These calculated values have been blurred a little, so none is exact

La2O3 in P-3m1, Ga migration by the interstitial mechanism, hexagonal, charge +1
functional: approximate r²SCAN
migration barrier within the (0 0 1) plane: 1.25 eV

zincblende zinc monosulfide, P_i migration, singly negative
functional: approximate HSE06
migration energy (Em) for three-dimensional transport: 1.21 eV

bixbyite yttrium sesquioxide, interstitial vanadium diffusion, doubly positive, unpaired electrons: 3
functional: approximate r²SCAN
migration energy (Em) for three-dimensional transport: 2.19 eV

polar orthorhombic hafnium(IV) oxide, N–vacancy pair moving on the O sublattice, singly positive
functional: approximate HSE06
energy barrier for migration along [0 0 1]: 0.62 eV

bcc elemental tantalum, Sn–vacancy pair moving on the Ta sublattice
functional: approximate r²SCAN
migration energy (Em) for three-dimensional transport: 0.47 eV

zincblende zinc monoselenide, Na_i migration, singly positive
functional: approximate r²SCAN
migration energy (Em) for three-dimensional transport: 0.68 eV

Sc2O3 in Ia-3, Co migration by the interstitial mechanism, bixbyite, charge +1, unpaired electrons: 2
functional: approximate r²SCAN
migration energy (Em) for three-dimensional transport: 1.87 eV

WC-type tantalum(III) nitride, vanadium–vacancy pair moving on the Ta sublattice
functional: approximate r²SCAN
migration barrier within the (0 0 1) plane: 3.3 eV

corundum aluminum(III) oxide, F_i migration, singly negative
functional: approximate HSE06
migration energy (Em) for three-dimensional transport: 2.36 eV

ordered zincblende InGaAs2, Ni_i migration, net charge 0
functional: approximate HSE06
migration energy (Em) for three-dimensional transport: 0.53 eV

Y3Al5O12 in Ia-3d, Cl migration by the vacancy mechanism, garnet, on O's site, paired with a vacancy of O, charge +1
functional: approximate r²SCAN
remark: At the highest saddle the closed shell isn't the lowest electronic state
migration energy (Em) for three-dimensional transport: 4.15 eV

zincblende gallium(III) antimonide, La_i migration, triply positive
functional: approximate r²SCAN
migration energy (Em) for three-dimensional transport: 1.53 eV

fcc nickel, F_i migration
functional: approximate r²SCAN
migration energy (Em) for three-dimensional transport: 0.73 eV

zincblende aluminium arsenide, S–vacancy pair moving on the As sublattice, doubly positive
functional: approximate r²SCAN
remark: The guest and the vacancy have formal charges of one sign, so they may repel, and be kept together only by the definition
migration energy (Em) for three-dimensional transport: 2.34 eV

ordered ferroelectric hafnium zirconate, B_i migration, singly negative
functional: approximate r²SCAN
energy barrier for migration along [0 0 1]: 1.46 eV

rhombohedral lanthanum aluminium oxide, Au_i migration, singly negative
functional: approximate r²SCAN
migration barrier within the (1 -1 2) plane: 1.14 eV

rutile germanium(IV) oxide, W_i migration, triply positive, unpaired electrons: 1
functional: approximate r²SCAN
energy barrier for migration along [0 0 1]: 2.43 eV

wurtzite gallium mononitride, Si–vacancy pair moving on the Ga sublattice, doubly negative
functional: approximate HSE06
migration barrier within the (0 0 1) plane: 3.21 eV

zincblende boron monoarsenide, N_i migration, singly positive
functional: approximate r²SCAN
migration energy (Em) for three-dimensional transport: 1.54 eV

diamond-cubic elemental silicon, S–vacancy pair moving on the Si sublattice, singly positive, unpaired electrons: 1
functional: approximate r²SCAN
remark: The lowest form's or the saddle's largest moves, in the smaller cell and then in HSE06, add up to over 0.8 Å, so HSE06's value is less sure
migration energy (Em) for three-dimensional transport: 2.5 eV

WSe2 in P63/mmc, C migration by the interstitial mechanism, bulk 2H, charge 0
functional: approximate r²SCAN
migration barrier within the (0 0 1) plane: 1.76 eV

bixbyite diindium trioxide, As_i migration, triply positive
functional: approximate r²SCAN
migration energy (Em) for three-dimensional transport: 2.1 eV

zincblende gallium monophosphide, Mn_i migration, net charge 0, unpaired electrons: 3
functional: approximate HSE06
migration energy (Em) for three-dimensional transport: 0.14 eV

fluorite-type calcium difluoride, P_i migration, singly negative
functional: approximate r²SCAN
migration barrier within the (1 1 1) plane: 0.06 eV

ZnO in P63mc, Al migration by the interstitial mechanism, wurtzite, charge +3
functional: approximate HSE06
remark: In r2SCAN a form with the displaced host atom further from the guest, or the host further rearranged, lies up to 0.3 eV below the lowest compact form
migration barrier within the (0 0 1) plane: 1.45 eV

rocksalt magnesium monoxide, Ga_i migration, triply positive
functional: approximate r²SCAN
migration energy (Em) for three-dimensional transport: 0.5 eV

ZrN in Fm-3m, W migration by the vacancy mechanism, rock-salt, on Zr's site, paired with a vacancy of Zr
functional: approximate r²SCAN
remark: The lowest form has the vacancy as far from the guest as the definition allows, so they may repel, and be kept together only by the definition
migration energy (Em) for three-dimensional transport: 3.49 eV

wurtzite aluminium nitride, Zn–vacancy pair moving on the Al sublattice, net charge -4
functional: approximate HSE06
remark: The guest and the vacancy have formal charges of one sign, so they may repel, and be kept together only by the definition
migration barrier within the (0 0 1) plane: 2.57 eV

GaAs in F-43m, Sc migration by the vacancy mechanism, zinc-blende, on Ga's site, paired with a vacancy of Ga, charge -3
functional: approximate HSE06
migration energy (Em) for three-dimensional transport: 2.17 eV

BN in F-43m, Si migration by the vacancy mechanism, zinc-blende, on B's site, paired with a vacancy of B, charge -2
functional: approximate HSE06
migration energy (Em) for three-dimensional transport: 3.46 eV

orthorhombic nickel monosilicide, Cr–vacancy pair moving on the Ni sublattice
functional: approximate r²SCAN
energy barrier for migration along [0 1 0]: 2.57 eV

SnO2 in P42/mnm, C migration by the interstitial mechanism, rutile, charge +4
functional: approximate r²SCAN
energy barrier for migration along [0 0 1]: 1.26 eV